Calculated results with some random noise added

Q: What does approximate hybrid DFT (HSE06) give for the As_Ge–In_Ge center in diamond-cubic Ge?
A: The association energy (neutral pair from neutral constituents, > 0 is attractive) is 1.8 eV.

Q: What does approximate hybrid DFT (HSE06) give for the V_O–V_O center in baddeleyite (ZrO2)?
A: The association energy ((V_O–V_O)^4+ formed from V_O^2+ + V_O^2+, > 0 is attractive) is -0.97 eV.

Q: What does approximate hybrid DFT (HSE06) give for the C_Si–V_O center in alpha-quartz SiO2?
A: The association energy ((C_Si–V_O)^- formed from C_Si^0 + V_O^-, > 0 is attractive) is 1.59 eV.

Q: What does approximate hybrid DFT (HSE06) give for the As_N–Sc_Ga center in wurtzite GaN?
A: The association energy ((As_N–Sc_Ga)^+ formed from As_N^+ + Sc_Ga^0, > 0 is attractive) is -0.11 eV.

Q: What does approximate hybrid DFT (HSE06) give for the N_S–V_S center in 2H-MoS2 (P6_3/mmc, #194)?
A: The association energy (neutral pair from neutral constituents, > 0 is attractive) is 1 eV.

Q: What does approximate hybrid DFT (HSE06) give for the La_Hf–Mg_Hf center in ferroelectric orthorhombic HfO2 (remark: the host may rearrange around Mg_Hf(0))?
A: The association energy (neutral pair from neutral constituents, > 0 is attractive) is 0.96 eV.

Q: What does approximate hybrid DFT (HSE06) give for Ga on Si's site next to a vacancy of C in 4H-SiC (P63mc)?
A: The association energy ((Ga_Si–V_C)^0 formed from Ga_Si^- + V_C^+, > 0 is attractive) is 1.49 eV.

Task: estimate the approximate hybrid DFT (HSE06) result for La on Hf's site next to Si on Hf's site in HfZrO4 (Pc) (an ordered alloy) (remark: some electrons of La_Hf–Si_Hf(-3) may be the host's own; some electrons of Si_Hf(-2) may be the host's own).
Answer: association energy ((La_Hf–Si_Hf)^3- formed from La_Hf^- + Si_Hf^2-, > 0 is attractive) 0.23 eV